Machine-learning estimates, not calculations

With surrogate HSE06 hybrid DFT, we obtain for a Na atom occupying a W lattice site next to an In atom occupying a W lattice site in 2H-WS<sub>2</sub> (remark: shallow levels aren't counted) a transition level above valence band (0/-1) of 0.03 eV.
With ML-predicted HSE06 hybrid DFT, we obtain for a W atom occupying a Ga lattice site next to a B atom occupying a Ga lattice site in wurtzite GaN (space group #186) (remark: shallow levels aren't counted) a transition level above valence band (+2/+1) of 1.92 eV.